Output of a DFT surrogate for known or invented materials

When non-crystalline Si–La–B–O–N (20.83 at.% Si, 20 at.% La, 0.83 at.% B, 29.17 at.% O and 29.17 at.% N) is calculated with ML-r²SCAN+rVV10 (remark: a learned potential made the glass), the formation energy is -2.40 eV/atom.

We ran ML-r²SCAN on crystalline W3IrC4 on amorphous HfO2 (remark: a learned potential made the glass) and found that its unrelaxed work of separation is 1.81 J/m².

When Al5Ni12SbAs2 [R3m] is calculated with ML-r²SCAN, the formation energy is -0.41 eV/atom.

We ran ML-r²SCAN on the (0001) face of yttrium ruthenium oxide (Y3RuO6) [R-3] and found that its ionization potential is 3.79 eV.

We ran ML-HSE on Y8SnCS6 [I4mm] and found that its estimated band gap is 0.00 eV.

When Zr dissolved in Mo at 650 K is calculated with ML-r²SCAN, the free energy of segregation to grain boundaries is -0.61 eV.

We ran ML-HSE on barium zirconium molybdenum oxide (Ba3ZrMo2O9) [C2] and found that its estimated band gap is 1.16 eV.

We ran ML-HSE06 + spin-orbit coupling on the In0.375Al0.5Ga0.125As0.5625P0.4375/In0.6875Ga0.3125As0.5P0.5 heterojunction, pseudomorphic on Zn0.4375Mg0.5625S(110) (remark: this method failed a lab check) and found that its hole barrier from the first layer into the second is -0.36 eV.

When Ba2In5Sn3Pd2Pt2 [Cmm2] is calculated with ML-r²SCAN, the shear modulus is 30.9 GPa.

We ran ML-r²SCAN on HfAl3 on Si(001) and found that its interface energy is 1.12 J/m².

We ran ML-r²SCAN on yttrium nickel gallium germanide (YNiGaGe2) [Cmmm] and found that its resistivity at 300 K is 27.1 μΩ cm.

We ran ML-r²SCAN+rVV10 on RbCdBO3 [P213] and found that its hole mass is 6.5 m_e.